O vacancy migration in orthorhombic Ca1 Nb2 O6 (Pbcn) (ion charge: -2, path: the easiest) was studied in ML-r2SCAN on a learned potential's paths, where its migration barrier equals 0.85 eV.
Within ML-r2SCAN+rVV10, triclinic Ba1 Cu2 K1 Te5 Zr1 (P1) is found to have a plasma frequency of 1.81 eV.
the interface between Pt3Mg and a-SiO2 was studied in ML-r²SCAN (remark: a learned potential made the glass), where its unrelaxed work of separation equals 1.05 J/m².
SeZnGa6 (P4/mmm) was studied in ML-r²SCAN, where its plasma frequency equals 7.89 eV.
Within ML-r2SCAN with HSE06's shift, amorphous lutetium-silicon-arsenic (64 at.% Lu, 13 at.% Si and 23 at.% As) (remark: a learned potential made the glass; this method failed a lab check) is found to have a predicted Tauc gap of 2.46 eV.
hexagonal As1 Au2 Ga4 Ge1 (P-6m2) was studied in ML-r2SCAN+rVV10, where its formation energy equals -0.07 eV per atom.
orthorhombic Cu3 La2 Zn1 (Fmmm) was studied in ML-r²SCAN, where its plasma frequency equals 4.25 eV.
Mg2GeO4 (I-42d) was studied in ML-r2SCAN, quasi-harmonic to first order, where its mean linear thermal expansion at 300 K by r2SCAN equals 1.3 10⁻⁶/K.
Within ML-r²SCAN, cubic Ir1 Pd1 Zn1 Zr1 (F-43m) is found to have a shear modulus of 27.7 GPa.
TiOs on amorphous HfO2 was studied in ML-r²SCAN (remark: a learned potential made the glass; this method failed a lab check), where its effective work function equals 3.80 eV.
a hexagonal La (0001) contact on Ba3GeO (010) was studied in ML-r2SCAN+rVV10 with HSE06 band edges (remark: this method failed a lab check), where its electron barrier equals 0.35 eV.
monoclinic Cs1 S8 Sc5 (C2/m) was studied in ML-r²SCAN, where its bulk modulus equals 48.8 GPa.
monoclinic Cr2 Nd1 O6 (P21) was studied in ML-r2SCAN+U, with HSE06's ε∞, where its static dielectric constant equals 16.7.
triclinic Ge2 I24 Mn13 (P-1) was studied in ML-r2SCAN+U+rVV10, where its electron effective mass equals 1.43 electron masses.
the interface between Mg3Cd and a-ZrO2 was studied in ML-r²SCAN (remark: a learned potential made the glass; this method failed a lab check), where its effective work function equals 3.50 eV.
Within ML-HSE06, on the structure from r2SCAN, orthorhombic Ca1 Hf2 O5 (Pnma) is found to have an electronic permittivity in HSE06 of 3.70.
orthorhombic Ga1 La3 O6(110) surface (Cmc21) (from the bulk band edges) was studied in ML-HSE06, where its ionization energy equals 5.70 eV.
monoclinic Al1 In4 N5 (Cm) was studied in ML-r2SCANh, where its static dielectric constant equals 11.5.
Within ML-r²SCAN, tetragonal N1 P2 Zn2(105) surface (I4/mmm) is found to have a work function of 4.72 eV.
tetragonal Ga1 Pd7(001) surface (P4/mmm) was studied in ML-r²SCAN, where its surface energy equals 1.64 J/m².
Fm-3m RbH(110) on R3m BaTiO3(11-20), fit 2 was studied in ML-r2SCAN+rVV10 with HSE06 band edges, where its valence offset (film less substrate) equals 1.36 eV.
rhombohedral Al2 Ge2 S1 Te6 (R-3) was studied in ML-r²SCAN, where its electronic permittivity by r2SCAN equals 8.7.
Interstitial Cu (Cu_i) diffusion in triclinic Cu3 Fe2 Na1 S4 Se2 (P-1) (ion charge: 1, path: the easiest) was studied in ML-HSE06 on a learned potential's paths, where its migration barrier equals 0.24 eV.
monoclinic Cu2 In5 La3 Ti3 Y2 (C2/m) was studied in ML-r²SCAN, where its shear modulus equals 35.3 GPa.
trigonal C8 Co1 Ni1 Sr1 Y1 (P3m1) was studied in ML-r²SCAN, where its plasma frequency equals 1.93 eV.
Within ML-r2SCAN+rVV10, the La2SiO5 (010)/SrSnO3 (010) interface (remark: this method failed a lab check) is found to have a work of separation of 1.56 J/m².
the junction between Al0.875Ga0.125As0.9375P0.0625 and Al0.5Ga0.5As0.75P0.25, coherently strained to (001)-oriented GaAs was studied in ML-HSE06+SOC (remark: this method failed a lab check), where its hole barrier from the first layer into the second equals -0.16 eV.
Within ML-r2SCAN with HSE06 band edges, YNi on F-terminated diamond(001) (remark: this method failed a lab check) is found to have an electron barrier of 0.41 eV.
the junction between GaAs1−xPx (x = 0.0625) and Al0.9375Ga0.0625As0.75P0.25, coherently strained to (001)-oriented Al0.25Ga0.75P was studied in ML-HSE06+SOC (remark: this method failed a lab check), where its hole barrier from the first layer into the second equals 0.69 eV.
the junction between Si1−xGex (x = 0.8125) and MgSe, coherently strained to (001)-oriented Si was studied in ML-HSE06+SOC (remark: this method failed a lab check), where its electron barrier from the first layer into the second equals 0.12 eV.
Within ML-r2SCAN+rVV10, amorphous germanium-antimony-tellurium-selenium (30 at.% Ge, 22 at.% Sb, 31 at.% Te and 17 at.% Se) (remark: a learned potential made the glass) is found to have a formation energy of 0.01 eV/atom.
LaInO3 (010) (orthorhombic perovskite type) covered by K (110) was studied in ML-r2SCAN+rVV10 (remark: this method failed a lab check), where its work of separation equals 1.63 J/m².